Estimates, from a fitted model

For each compound: ML-estimated ΔH_f [eV per atom]; ML-estimated elastic modulus [GPa]; ML-estimated Debye characteristic temperature [kelvin]; ML-estimated coefficient of thermal conductivity [W/mK]
W2Zr3Hf3O18: -3.3, 200, 438, 3.0
CuSb2S4: -0.31, 36.7, 212, 1.1
Bi2Ca2Se5: -1.1, 57, 206, 1.0
Er2Cl2O: -2.7, 69, 233, 3.3
Ti0.935Ba0.08S2 (space group P-3m1): -1.5, 67, 319, 2.7
AuCu3S2 (space group I4_132): -0.21, 56, 202, 0.71
Ca2Pd3O8: -1.4, 135, 418, 6.8
BrGe6HoO22Y6: -3.0, 152, 463, 2.9
K0.5Cs0.5Cl: -2.3, 21.8, 176, 1.4
Eu0.75Ba0.25O: -3.1, 123, 321, 1.9
As5Sn3: -0.08, 71, 234, 14
Li6ScP3: -1.0, 87, 544, 3.0
cesium hexabromoselenate(IV): -1.1, 18.1, 125, 0.50
PtK2O3: -1.3, 80, 294, 3.6
CrRh: -0.10, 286, 445, 42
AuCsBr4 (space group P2_1/c): -0.9, 12.3, 98.6, 0.38
NaCu2Se2: -0.55, 44.0, 218, 5.3
Fe2TlBaO5: -1.9, 125, 340, 2.4
Sn6Ba3Br5F13: -2.6, 34.8, 189, 0.71
B3Ni: -0.13, 324, 815, 43
ZnC2O2: -0.9, 65, 373, 3.4
BiO0.91Te0.09I: -0.9, 44.7, 142, 0.9
N2Sr3: -0.70, 69, 292, 2.4
Co0.99Ni0.01As2.92: -0.25, 212, 413, 12
Nb4Ta6Te3: -0.24, 148, 252, 12
Rb2SCl6: -1.2, 20.6, 177, 0.8
Lu0.6Sc2.4NiC4: -0.62, 277, 627, 11
CuNa2SO5: -1.7, 65, 399, 2.7
potassium germanium tribromide (space group R3m): -1.2, 15.9, 142, 0.56
Zr2N: -1.4, 220, 417, 28
NaClO2F2: -1.0, 23.4, 257, 1.1
Ge0.9Se2Sn0.1: -0.34, 30.8, 182, 1.7